1. Li2Sc5Cu3Sn5S15 (space group P1), F on S's site: an ML model of the study of a defect (r2SCAN, against HSE06's band edges) (remark: further charges may be stable) mid-gap defect formation energy in the most favourable chemical-potential limit 1.2 eV
2. Mg3NiSn3PtO16 (space group Cmmm): ML-r2SCAN+U shear modulus of elasticity 85 GPa